# Estimates from a network trained on simulations for known or invented materials

compound, symmetry, system, method, remark, result
ullmannite-type BiIrS, -, As at the S position, ML-r2SCAN with HSE06 band edges, further charges may be stable, (0/+1) defect level above the top of the valence band 0.2 eV
amorphous Hf60Y31Ti9 oxide, -, -, ML-r2SCAN, a learned potential made the glass, ε_s 20
Hf3MoC2, #63, -, ML-PBEsol, -, predicted bandgap 0.0 eV
NaGa6Al2VN10, #160, -, ML-r2SCAN, -, compression modulus 177 GPa
Al2Cr (0001), #164, -, ML-r2SCAN, -, workfunction 4.1 eV
Ba4SnSbO, #63, -, ML-r2SCAN+rVV10, -, heat of formation -1.5 eV atom⁻¹
HfIrPtCu, #47, -, ML-r2SCAN, -, compression modulus 232 GPa
Tl3MnO4, #31, at 300 K, ML-r2SCAN+U, -, lattice thermal conductivity κ_pure of isotopically pure material 0.8 W m-1 K-1